Estimates for ideal, clean interfaces

compound	method	remark	work of interfacial separation [J/m2]
Pmc21 AlInN2(100) [wurtzite (11-20)] on Pn-3m Cu2O(111)	ML-r2SCAN+rVV10	-	1.85
film of P-6m2 WN(10-10) on Pbcm PbO(100)	ML-r2SCAN+rVV10	this method failed a lab check: work of separation	0.5
film of Pnma PtSi(100) on I4/mcm BaTe₂(100)	ML-r2SCAN+rVV10	this method failed a lab check: work of separation	1.1
film of P6/mmm YbSi₂(10-11) on Pmmn Ag₃Sn(001)	ML-r2SCAN+rVV10	-	1.36